Approximate values from a learned model for possibly hypothetical materials (not first-principles results):

crystal, space group, system, method, remark, result
K2GaOHF5, "P2, monoclinic", -, ML-HSE06, -, estimated band gap Eg 6.58 eV
BaOs/Al2O3 interface, -, -, ML-r2SCAN, a learned potential made the glass, unrelaxed work of separation 1.80 J/m^2
Li6BeZrF12, I41/amd, Cu on Be's site, ML-r²SCAN with HSE06 band edges, further charges may be stable, (0/+1) donor level above the valence band 2.06 eV
TaMo7PdAu3 intermetallic, "C2/m, monoclinic", -, ML-r2SCAN, -, B0 224 GPa
monolayer GeS on Pb(100), -, -, ML-r²SCAN+rVV10 with HSE06 band edges, this method failed a lab check, electron Schottky barrier 0.88 eV
PdMg3 intermetallic, "Pmmn, orthorhombic", -, ML-r2SCAN, -, modulus of rigidity 25.4 GPa
Pd(111) on a HfN(001) substrate, -, -, ML-r²SCAN+rVV10, this method failed a lab check, work of interfacial separation per unit area 4.10 J/m^2
RbErTe2 (rubidium erbium telluride), "R-3m, rhombohedral", -, ML-r²SCAN+rVV10, without LO-TO splitting, highest phonon wavenumber at q = 0 (without LO–TO splitting) 150 cm^-1
CsAgI2, I4/mcm, (101) surface, ML-r²SCAN+D4, -, ionization potential (IP) 5.47 eV
amorphous Hf87Ga13 oxide, -, -, ML-r²SCAN+rVV10, a learned potential made the glass, gravimetric density 9.06 g/cm3
Ba2CdTi2O7 (barium cadmium titanium oxide), "Fmm2, orthorhombic", (010) facet, ML-r2SCAN, -, ionization potential (IP) 3.84 eV
Na6PtRu2O12Cl2, "P-3m1, trigonal", -, ML-r²SCAN and HSE06, -, high-frequency relative permittivity 3.46
Ni(001) on a MgSiN2(100) substrate, -, -, ML-r²SCAN+rVV10 with HSE06 band edges, -, electron Schottky barrier 3.26 eV
TlReCl6 (thallium rhenium chloride), "R-3, rhombohedral", (01-12) facet, ML-r²SCAN+rVV10, -, work function Φ 6.06 eV
Mg13O12(O2), "R-3, rhombohedral", In atom occupying a Mg lattice site, ML-r²SCAN with HSE06 band edges, further charges may be stable, (0/+1) donor level above the valence band 4.83 eV
CuHfSi2O7, "P2/c, monoclinic", -, ML-r2SCAN, -, hole effective mass mh* 13.1 mₑ
U4Mn3GaGe16 (uranium manganese gallium germanide), "Cmce, orthorhombic", -, ML-r2SCAN, -, enthalpy of formation -0.23 eV/atom
Lu2Zn2NiCuGa4, "R3m, rhombohedral", -, ML-HSE06+D3, -, estimated band gap Eg 0.00 eV
Ba8Au2Sb, Cm, -, ML-r2SCAN, -, plasma frequency 1.10 eV
ordered Ba0.5Sr1.5Ge, "Pmc21, orthorhombic", -, ML-r2SCAN, -, high-frequency relative permittivity 13.9
monoclinic SmNbO4, -, Zr atom occupying a Sm lattice site, ML-HSE06, further charges may be stable; 4f levels left out, (-1/0) acceptor level above the valence band 4.98 eV
K2RbFe(CN)6, P21/c, "(10-3) surface, from the bulk band edges", ML-r2SCAN, -, ionization potential (IP) 6.63 eV
Li2NdAgOTeS, Pmmn, -, ML-r²SCAN+rVV10, -, electron band mass 0.80 mₑ
ZrZn2/O-terminated diamond(001), -, -, ML-r²SCAN with HSE06 band edges, this method failed a lab check, electron Schottky barrier 3.24 eV
melt-quenched amorphous Si26.8Al5.4Ta1.7O66, -, -, ML-r2SCAN, a learned potential made the glass, energy of formation per atom -2.93 eV/atom
Pm-3m PrCd(110) on P-4m2 Si3Ge(110) [diamond structure (100)], -, -, ML-r²SCAN+rVV10, this method failed a lab check, interface separation energy 2.35 J/m^2
La2O2Te, "I4/mmm, tetragonal", P atom occupying an O lattice site, ML-HSE06, further charges may be stable, (-1/0) acceptor level above the valence band 0.65 eV
crystalline Ni3Ir/HfSiO4 interface, -, -, ML-r2SCAN, a learned potential made the glass, unrelaxed work of separation 0.94 J/m^2
HoThNi6Pt3W, "C2/m, monoclinic", -, ML-r2SCAN, 4f levels left out, estimated band gap Eg 0.00 eV
Ca2HgAl, Fm-3m, -, ML-r2SCAN, -, estimated band gap Eg 0.00 eV
Lu3Si5/N-terminated diamond(001), -, -, ML-r²SCAN with HSE06 band edges, this method failed a lab check, electron Schottky barrier 3.25 eV
Fm-3m Rh2P(110) on P3121 BaZnO2(01-12), -, -, ML-r²SCAN+rVV10 with HSE06 band edges, this method failed a lab check, electron Schottky barrier 1.74 eV